Q: What does ML-DFT-r2SCAN give for amorphous 66.7SiO2–18.7La2O3–14.7Al2O3 (mol%) (remark: a learned potential made the glass)?
A: The estimated gap with tail states is 4.44 eV.

Q: What does ML-DFT-HSE06 give for a-Al0.59Si0.32Y0.09O1.166N0.329 (remark: a learned potential made the glass)?
A: The estimated gap with tail states is 4.46 eV.

Q: What does ML-DFT-HSE06 give for amorphous Si28Sb23Ga10Te26Se13 (remark: a learned potential made the glass)?
A: The estimated band gap excluding tail states is 1.58 eV.

Q: What does ML-DFT-HSE06 give for a-Si0.53Y0.3Ti0.17O1.044N0.538 (remark: a learned potential made the glass)?
A: The estimated gap with tail states is 3.38 eV.

Task: estimate the ML-DFT-HSE06 result for a-Si14As3Se83 (remark: a learned potential made the glass).
Answer: estimated band gap excluding tail states 2.43 eV

Q: What does ML-DFT-HSE06 give for Sb14Si7Ga79 amorphous alloy (remark: a learned potential made the glass)?
A: The estimated band gap excluding tail states is 1.73 eV.

Task: estimate the ML-DFT-r2SCAN result for amorphous Al44La41Si15 oxide (remark: a learned potential made the glass).
Answer: estimated gap with tail states 4.26 eV

Task: estimate the ML-DFT-HSE06 result for a-Si22Se78 (remark: a learned potential made the glass).
Answer: estimated band gap excluding tail states 2.64 eV

Q: What does ML-DFT-HSE06 give for a-As29Si6Se65 (remark: a learned potential made the glass)?
A: The estimated band gap excluding tail states is 2.33 eV.

Q: What does ML-DFT-HSE06 give for a-Si0.47La0.34Sr0.19O1.451N0.126 (remark: a learned potential made the glass)?
A: The estimated gap with tail states is 4.82 eV.

Q: What does ML-DFT-r2SCAN give for amorphous 52.8SrO–22.7Y2O3–24.5SiO2 (mol%) (remark: a learned potential made the glass)?
A: The estimated gap with tail states is 3.84 eV.

Task: estimate the ML-DFT-HSE06 result for amorphous Al50La40Sb10 oxide (remark: a learned potential made the glass).
Answer: estimated gap with tail states 4.97 eV

Task: estimate the ML-DFT-HSE06 result for amorphous Y49Si31Al20 oxynitride with 31% N (remark: a learned potential made the glass).
Answer: estimated gap with tail states 4.17 eV

Q: What does ML-DFT-HSE06 give for a-Si28As26Te37Se9 (remark: a learned potential made the glass)?
A: The estimated band gap excluding tail states is 1.79 eV.

Task: estimate the ML-DFT-HSE06 result for a-As26Ge13Te61 (remark: a learned potential made the glass).
Answer: estimated band gap excluding tail states 1.35 eV

Q: What does ML-DFT-r2SCAN give for amorphous 67.4SrO–14.3Ta2O5–18.3GeO2 (mol%) (remark: a learned potential made the glass)?
A: The estimated gap with tail states is 3.88 eV.

Q: What does ML-DFT-HSE06 give for a-As36Ge17Sb47 (remark: a learned potential made the glass)?
A: The estimated band gap excluding tail states is 1.34 eV.

Task: estimate the ML-DFT-HSE06 result for a-Sb14Si6S80 (remark: a learned potential made the glass).
Answer: estimated band gap excluding tail states 2.43 eV

Q: What does ML-DFT-HSE06 give for a-As13Sb16Te65Se6 (remark: a learned potential made the glass)?
A: The estimated band gap excluding tail states is 1.20 eV.

Task: estimate the ML-DFT-r2SCAN result for amorphous 73.4SiO2–26.6Y2O3 (mol%) (remark: a learned potential made the glass).
Answer: estimated gap with tail states 4.68 eV

Q: What does ML-DFT-HSE06 give for amorphous 53.2MgO–16.5Ta2O5–10.1Al2O3–20.3SiO2 (mol%) (remark: a learned potential made the glass)?
A: The estimated gap with tail states is 5.16 eV.

Q: What does ML-DFT-r2SCAN give for a-Al0.55Si0.45O1.191N0.356 (remark: a learned potential made the glass)?
A: The estimated gap with tail states is 3.57 eV.

Q: What does ML-DFT-r2SCAN give for amorphous Si75Al25 oxide (remark: a learned potential made the glass)?
A: The estimated gap with tail states is 4.91 eV.

Task: estimate the ML-r2SCAN+D3 result for a-As18Si10Sb13S53Se6 (remark: a learned potential made the glass).
Answer: estimated band gap excluding tail states 2.09 eV

Q: What does ML-DFT-r2SCAN give for amorphous Al33Ta27Si27Mg13 oxide (remark: a learned potential made the glass)?
A: The estimated gap with tail states is 3.90 eV.

Q: What does ML-DFT-r2SCAN give for amorphous 75.4TeO2–9.3Al2O3–15.3TiO2 (mol%) (remark: a learned potential made the glass)?
A: The estimated gap with tail states is 2.42 eV.

Q: What does ML-r2SCAN+D3 give for amorphous Ge16Ga11As62Se11 (remark: a learned potential made the glass)?
A: The estimated band gap excluding tail states is 1.41 eV.

Task: estimate the ML-DFT-HSE06 result for a-Ga27Sb9S64 (remark: a learned potential made the glass).
Answer: estimated band gap excluding tail states 2.52 eV

Task: estimate the ML-DFT-r2SCAN result for amorphous Si94Zr6 oxide (remark: a learned potential made the glass).
Answer: estimated gap with tail states 4.92 eV

Q: What does ML-DFT-r2SCAN give for amorphous 23.5Al2O3–40.7SiO2–24.7MgO–11.1TiO2 (mol%) (remark: a learned potential made the glass)?
A: The estimated gap with tail states is 3.31 eV.

Q: What does ML-DFT-r2SCAN give for amorphous As94Ti6 oxide (remark: a learned potential made the glass)?
A: The estimated gap with tail states is 3.18 eV.

Q: What does ML-DFT-HSE06 give for a-As21Ga5Te63Se11 (remark: a learned potential made the glass)?
A: The estimated band gap excluding tail states is 1.33 eV.